{"formula": "minrecordite (CaZn(CO₃)₂)", "case": "N-on-O substitution (NO)", "xc": "ML-r²SCAN with HSE06 band edges", "remark": "further charges may be stable", "transition level ε(−/0) measured from the VBM [eV]": 2.87}